ML estimates for materials that may not exist:

formula	space group	case	functional	remark	result
melt-quenched amorphous Nb15.6Si12.8Zn3.5O68.1	-	-	ML-r2SCAN+rVV10	a learned potential made the glass	Young modulus 62 GPa
Ag4Au2Ga3Al3O12	C2/m	-	ML-HSE	-	enthalpy of formation -1.63 eV per atom
amorphous N77Al14Zr9 oxide	-	-	ML-r2SCAN+rVV10	a learned potential made the glass	mass density 3.38 g/cm³
melt-quenched amorphous Hf22Si8.5Al3.4O66.1	-	-	ML-r2SCAN+rVV10	a learned potential made the glass	mass density 7.09 g/cm³
strontium dicarbide (SrC2)	I4/mmm, #139	(310) face, from the bulk band edges	ML-HSE	-	ionization potential (IP) 5.75 eV
film of Cu3Au(111) on ZrO2(001) (tetragonal zirconia structure)	-	-	ML-r2SCAN+rVV10	this method failed a lab check	separation work 0.81 J/m²
Mn2Sr3Ge3O12	I4_1/a, #88	-	ML-r2SCAN+U	-	hole eff. mass 17.1 m_0
Ta2Co3Ir4	Fmmm	-	ML-r²SCAN	-	predicted bandgap energy 0.00 eV
Sn	Fd-3m	dilute Ge solute	ML-r²SCAN	-	ΔH_sol (elemental solute reference) 0.32 eV
melt-quenched amorphous germanium-silicon-selenium (29 at.% Ge, 19 at.% Si and 52 at.% Se)	-	-	an ML model of a learned potential	-	mass density 3.91 g/cm³
AlF3(01-12) on a hexagonal BN(0001) substrate	-	-	ML-r2SCAN+rVV10 with HSE06 band edges	-	valence band offset (film relative to the substrate) -6.45 eV
Ta2Ba2O7 (110) surface	C2/m, #12	-	ML-r²SCAN	-	ionization potential (IP) 5.93 eV